Estimates, from a fitted model

Similarly, the ML-estimated second-order elastic constant C11 of TlInO0.25Se1.75 is 40.7 GPa.